ML estimates (not first-principles results).

ZnBeSn2N4 (space group Pc) was studied in an ML model of an optimally tuned hybrid with spin-orbit coupling, where its estimated Eg equals 2.10 eV.
Fe(110) on ZnF2(110) (rutile structure) was studied in ML-r2SCAN+rVV10 with HSE06 band edges, where its n-SBH equals 1.65 eV.
A (10-14) slab of rhombohedral radium ruthenium oxide (RaRuO3) (space group R-3m) (from the bulk band edges) was studied in ML-r²SCAN, where its valence band maximum below the vacuum level equals 4.12 eV.
Within ML-r2SCAN+U, monoclinic magnesium tungsten oxide (Mg4W2O9) (space group C2/c) is found to have a bulk modulus B0 of 155 GPa.
tetragonal Na2ZnP2O7 (space group P4_2/mnm) was studied in ML-HSE06, where its high-frequency relative permittivity equals 2.38.
orthorhombic MgMnB24C4 (space group Imm2) was studied in ML-r²SCAN, where its high-frequency relative permittivity equals 8.6.
Ti2V2In (space group I4/mmm) was studied in ML-r²SCAN, where its E_f equals -0.13 eV per atom.
A (20-21) slab of hexagonal intermetallic CaPt3Ga2 (space group P6/mmm) was studied in ML-r²SCAN, where its work function φ equals 4.20 eV.
Within ML-r²SCAN, Sr and Ca on each other's sites in Sr5Ca2 (space group C2/c) (charge: 0) is found to have a defect formation energy E_form of a closely spaced antisite pair of -0.02 eV.
orthorhombic In2AgS2ICl4 (space group Pmmn) (at a temperature of 300 K) was studied in ML-r2SCAN+rVV10, where its isotopically pure lattice thermal conductivity equals 0.88 W/mK.
a bilayer of SbRhSe4 was studied in ML-r2SCAN+rVV10 (remark: this method failed a lab check), where its ideal work of separation equals 0.333 J m⁻².
monoclinic C8H5ClO8Mo (space group C2/c) was studied in ML-r2SCAN+rVV10, where its effective mass (holes) equals 8.5 m₀.